crystal  space group  system  functional  ionization energy [eV]
dipotassium ditungstate (K2W2O7)  P2_1/c  (010) face  ML-r2SCAN  5.52
LaYScAlO6  P42/n  (130) surface  ML-PBEsol  5.92